{"compound": "CuPd(110) on BaO-terminated BaTiO₃(001)", "method": "ML-r²SCAN+rVV10", "remark": "this method failed a lab check", "work of separation [J/m²]": 0.82}
{"compound": "TiN(001) on B₂O₃(011̄1)", "method": "ML-r²SCAN+rVV10", "remark": "this method failed a lab check", "work of separation [J/m²]": 0.40}
{"compound": "Mo(110) on Nb-terminated Nb₂AlC(0001)", "method": "ML-r²SCAN+rVV10", "remark": "this method failed a lab check", "work of separation [J/m²]": 5.43}
{"compound": "Ir(111) on SrVO₃(110)", "method": "ML-r²SCAN+rVV10", "remark": "this method failed a lab check", "work of separation [J/m²]": 1.28}
{"compound": "W(110) on Sb₂O₃(100)", "method": "ML-r²SCAN+rVV10", "remark": "this method failed a lab check", "work of separation [J/m²]": 1.04}
{"compound": "La(111) on TaN-terminated ε-TaN-structured TaN(112̄1)", "method": "ML-r²SCAN+rVV10", "remark": "this method failed a lab check", "work of separation [J/m²]": 2.80}
{"compound": "TiN(001) on WO3(001) (monoclinic tungsten trioxide structure)", "method": "ML-r²SCAN+rVV10", "remark": "this method failed a lab check", "work of separation [J/m²]": 1.32}
{"compound": "La(111) on Zr-terminated SrZrO₃(101)", "method": "ML-r²SCAN+rVV10", "remark": "this method failed a lab check", "work of separation [J/m²]": 1.61}
{"compound": "Bi(0001) on W₂C(111)", "method": "ML-r²SCAN+rVV10", "remark": "this method failed a lab check", "work of separation [J/m²]": 1.78}
{"compound": "Ni(001) on YB₆(111)", "method": "ML-r²SCAN+rVV10", "remark": "this method failed a lab check", "work of separation [J/m²]": 3.33}
{"compound": "Ca(111) on IrSi(011)", "method": "ML-r²SCAN+rVV10", "remark": "this method failed a lab check", "work of separation [J/m²]": 2.79}
{"compound": "In(101) on RuSi(110) (caesium chloride structure)", "method": "ML-r²SCAN+rVV10", "remark": "this method failed a lab check", "work of separation [J/m²]": 1.79}
{"compound": "Sr(001) on WSi₂(101)", "method": "ML-r²SCAN+rVV10", "remark": "this method failed a lab check", "work of separation [J/m²]": 2.06}
{"compound": "Pd(001) on Ta₂Si(101)", "method": "ML-r²SCAN+rVV10", "remark": "this method failed a lab check", "work of separation [J/m²]": 5.02}
{"compound": "Ta(110) on NbSi₂(0001)", "method": "ML-r²SCAN+rVV10", "remark": "this method failed a lab check", "work of separation [J/m²]": 4.99}
{"compound": "Zr(0001) on Nb₂C(011̄1)", "method": "ML-r²SCAN+rVV10", "remark": "this method failed a lab check", "work of separation [J/m²]": 4.02}
{"compound": "CuPd(110) on MgWO₄(010)", "method": "ML-r²SCAN+rVV10", "remark": "this method failed a lab check", "work of separation [J/m²]": 0.79}
{"compound": "Cu₃Au(111) on baddeleyite-structured HfO₂(1̄11)", "method": "ML-r²SCAN+rVV10", "remark": "this method failed a lab check", "work of separation [J/m²]": 0.94}
{"compound": "Cr(110) on RuB₂(210)", "method": "ML-r²SCAN+rVV10", "remark": "this method failed a lab check", "work of separation [J/m²]": 4.18}
{"compound": "Pb(001) on RuO₂(101)", "method": "ML-r²SCAN+rVV10", "remark": "this method failed a lab check", "work of separation [J/m²]": 1.19}
{"compound": "Cu(111) on Mo2N(001) (anti-anatase structure)", "method": "ML-r²SCAN+rVV10", "remark": "this method failed a lab check", "work of separation [J/m²]": 3.02}
{"compound": "In(101) on C-terminated Ti₃AlC(001)", "method": "ML-r²SCAN+rVV10", "remark": "this method failed a lab check", "work of separation [J/m²]": 1.82}
{"compound": "Cd(0001) on Sr₂TiO₄(001)", "method": "ML-r²SCAN+rVV10", "remark": "this method failed a lab check", "work of separation [J/m²]": 0.66}
{"compound": "CuPd(110) on Ta-terminated tungsten carbide-structured TaN(0001)", "method": "ML-r²SCAN+rVV10", "remark": "this method failed a lab check", "work of separation [J/m²]": 5.15}
{"compound": "Rh(001) on Ni₂Si(100)", "method": "ML-r²SCAN+rVV10", "remark": "this method failed a lab check", "work of separation [J/m²]": 4.48}
{"compound": "V(110) on B-terminated ScB₂(112̄1)", "method": "ML-r²SCAN+rVV10", "remark": "this method failed a lab check", "work of separation [J/m²]": 5.61}
{"compound": "TiN(001) on Pb-terminated PbTiO₃(100)", "method": "ML-r²SCAN+rVV10", "remark": "this method failed a lab check", "work of separation [J/m²]": 0.75}
{"compound": "Ni(111) on LiCl(110)", "method": "ML-r²SCAN+rVV10", "remark": "this method failed a lab check", "work of separation [J/m²]": 0.68}
{"compound": "Os(0001) on Ga2O3(0001) (corundum structure)", "method": "ML-r²SCAN+rVV10", "remark": "this method failed a lab check", "work of separation [J/m²]": 1.38}
{"compound": "Pt(111) on ThO2(111) (fluorite structure)", "method": "ML-r²SCAN+rVV10", "remark": "this method failed a lab check", "work of separation [J/m²]": 1.32}
{"compound": "RuAl(110) on CuAlO2(01−12) (delafossite structure)", "method": "ML-r²SCAN+rVV10", "remark": "this method failed a lab check", "work of separation [J/m²]": 1.56}
{"compound": "Ir(111) on W-ended W2B(001) (CuAl2 structure)", "method": "ML-r²SCAN+rVV10", "remark": "this method failed a lab check", "work of separation [J/m²]": 6.35}